Machine-learning estimates, not calculations

compound, system, theory, remark, -4/-5 charge-state transition energy above the VBM [eV]
ferroelectric orthorhombic HfO2, W-on-Hf substitution directly beside Si at a site normally held by Hf, estimated HSE06, shallow levels aren't counted, 5.44